Machine-learning estimates, not calculations

orthorhombic HfO2 in Pca21, No. 29, vacancy-assisted diffusion of substitutional P on O sites, polar orthorhombic, 3+ charge state by ML-estimated r²SCAN -> migration barrier 1.53 eV